# Machine-learning estimates for real and hypothetical materials (not simulated directly)

[ML-r²SCAN] melt-quenched amorphous In₂₇.₈Ga₅.₆W₄.₁O₆₂.₅ (remark: a learned potential made the glass): total dielectric constant (electronic + ionic) = 16.4
[ML-r²SCAN] gallium in copper at 500 K: grain boundary segregation free energy = -0.23 eV
[ML-r²SCAN] orthorhombic La₆MgGe₂ (Immm, No. 71): formation energy per atom = -0.47 eV atom⁻¹
[ML-r2SCAN+rVV10] monolayer HfSe2 on Au(111): W_ad (unrelaxed) = 0.58 J/m²